Estimated by a model fitted to DFT

ML-estimated HSE06 predicts that As on Si's site next to interstitial Mn in silicon has a stabilization energy of the pair in As_Si(+1) + Mn_i(0) → As_Si–Mn_i(+1) of 0.08 eV.
estimated HSE06 predicts that an extra Na atom between lattice sites directly beside S occupying one Ge site in diamond-cubic Ge [Fd-3m] has a binding energy (positive if they attract) (Fermi level at the valence band's top) of -0.11 eV.
surrogate HSE06 predicts that La on In's site next to Y on Zn's site in crystalline InGaZnO4, with Ga and Zn ordered in rows has a binding energy (positive if they attract) (La_In(0) + Y_Zn(+1) → La_In–Y_Zn(+1)) of 0.07 eV.
ML-predicted HSE06 gives substitutional silicon on the oxygen sublattice beside magnesium at a zirconium site in monoclinic ZrO2 a stabilization energy of the pair in Mg_Zr(-2) + Si_O(+2) → Mg_Zr–Si_O(0) of 2.16 eV.
ML-predicted HSE06 gives Hf on Zn's site next to interstitial N in wurtzite ZnO [P63mc] a binding energy (positive if they attract) (Hf_Zn(+2) + N_i(0) → Hf_Zn–N_i(+2)) of 0.42 eV.
ML-predicted HSE06 predicts that the nearest-neighbour pair of Li at a site normally held by Ga and a single Ga interstitial in beta-Ga2O3 [C2/m] (remark: shallow levels aren't counted) has a thermodynamic +3/+2 level above the valence band of 0.27 eV.
estimated HSE06 gives a Mo atom occupying a B site paired with a Si_B substitution in h-BN a pair binding energy (Mo_B(+2) + Si_B(+1) → Mo_B–Si_B(+3)) of -1.39 eV.
ML-HSE06 predicts that the first-neighbour pair formed by the F-on-O substitution and substitutional Hf on the Be site in wurtzite BeO [P63mc] (remark: shallow levels aren't counted) has a transition level above valence band (-3/-5) of 9.49 eV.
estimated HSE06 predicts that Y on Zn's site next to interstitial Zn in zinc-blende ZnSe [F-43m] has a binding energy with the Fermi level at mid-gap of -0.63 eV.
surrogate HSE06 gives substitutional yttrium on the indium sublattice next to a fluorine atom at an interstitial site in c-In2O3 a binding energy of the pair in charge state +1 of 0.4 eV.
ML-estimated HSE06 predicts that a Be atom occupying a Si site paired with Te in place of one Si atom in 4H-SiC (remark: shallow levels aren't counted) has a +1/0 transition level relative to the CBM (downward) of 2.84 eV.
estimated HSE06 predicts that a nearest-neighbor pair of substitutional Zr on the Si sublattice and Te on the O site in α-quartz SiO2 [P3221] (remark: shallow levels aren't counted) has a transition level for +4/+3 relative to the VBM of 0.06 eV.
surrogate r2SCAN gives Ge migration by the vacancy mechanism in TaC [Fm-3m] (rock-salt, on Ta's site, paired with a vacancy of Ta) a hopping barrier for long-range diffusion of 4.33 eV.
ML-predicted HSE06 predicts that Ti on Y's site next to interstitial Cu in C-type Y2O3 has a binding energy (positive if they attract) (Ti_Y(+1) + Cu_i(+1) → Ti_Y–Cu_i(+2)) of 0.34 eV.
ML-HSE06 predicts that the nearest-neighbour configuration of substitutional O on the F site and the Sr-on-Ca substitution in fluorite CaF2 has a binding energy (positive if they attract) (O_F(+2) + Sr_Ca(0) → O_F–Sr_Ca(+2)) of 0.29 eV.
ML-predicted HSE06 gives the W_Si substitutional defect with one Sn atom in place of a host Si atom as its nearest neighbour in orthorhombic Si2N2O a Fermi-level-dependent binding energy at the conduction band's bottom of -1.24 eV.
estimated r2SCAN gives Zr on interstitial sites, q = +2 in InP [F-43m] (zinc-blende) a diffusion barrier of 1.55 eV.
ML-predicted HSE06 predicts that a nearest-neighbor pair of an extra, interstitial H atom and substitutional Ge on the Hf sublattice in Hf0.5Zr0.5O2 in hafnia's polar orthorhombic form, with Hf and Zr in alternate (001) planes (remark: shallow levels aren't counted) has an energy of the +1/-1 transition below the conduction band bottom of 1.87 eV.
estimated HSE06 predicts that a vacancy left by a missing La atom and a single Al vacancy side by side in rhombohedral LaAlO3 has a E_B (neutral) of 1.51 eV.
ML-HSE06 predicts that Zn on La's site next to a vacancy of La in hexagonal La2O3 has a pair binding energy (Zn_La(-1) + v_La(0) → Zn_La–v_La(-1)) of 0.67 eV.
ML-predicted r2SCAN gives vacancy-assisted Ca on Y sites (with V_Y) with charge -4 in rhombohedral YOF a rate-limiting migration barrier of 2.86 eV.
ML-predicted HSE06 gives F at an interstitial site and interstitial Li side by side in zinc-blende GaAs [F-43m] a binding energy when E_F lies at the conduction band's bottom of 0.55 eV.
surrogate HSE06 predicts that a nearest-neighbor pair of S replacing an O atom and Li on the Cu site in Cu2O [Pn-3m] (remark: shallow levels aren't counted) has a E(+1/0) − E_VBM of 0.3 eV.
ML-predicted HSE06 predicts that the Ga_W-P_Se complex in bulk 2H-WSe2 has an energy gain upon Ga_W(-1) + P_Se(-1) → Ga_W–P_Se(-2) of -0.31 eV.
ML-predicted HSE06 gives one Li atom in an interstitial position and Cu at an interstitial site side by side in monoclinic HfO2 [P21/c] (remark: shallow levels aren't counted) an energy of the 0/-2 transition above the valence band top of 5.6 eV.
ML-HSE06 predicts that N migration by the interstitial mechanism in Al2O3 [C2/m] (θ-phase, charge +3) has a hopping barrier for long-range diffusion of 1.08 eV.
ML-predicted HSE06 predicts that Pt interstitial carrying total charge +1 in zinc-blende GaSb has a rate-limiting migration barrier of 0.52 eV.
ML-predicted HSE06 predicts that the nearest-neighbour pair of the O_i defect and Cu substituting for W in tungstenite (WS2) [P63/mmc] has a binding energy (positive if they attract) (Cu_W(-1) + O_i(0) → Cu_W–O_i(-1)) of 0.58 eV.
ML-estimated HSE06 predicts that O at a site normally held by S in the first coordination shell of Mo substituting for S in molybdenite (MoS2) [P63/mmc] (remark: shallow levels aren't counted) has a transition level for +1/0 relative to the VBM of 0.58 eV.
estimated HSE06 gives the V_Ga-Be_i complex in wurtzite GaN a binding energy for all-neutral constituents of 7.86 eV.
surrogate HSE06 predicts that substitutional Mg on the Ga sublattice beside substitutional Ge on the Ga sublattice in zinc-blende GaP has a binding energy associated with Ge_Ga(+1) + Mg_Ga(-1) → Ge_Ga–Mg_Ga(0) of 0.37 eV.
ML-HSE06 predicts that a nearest-neighbor pair of substitutional I on the O sublattice and F at an O site in rutile GeO2 has a binding energy (positive if they attract) (F_O(+1) + I_O(+1) + 2 e⁻ → F_O–I_O(0)) of 0.27 eV.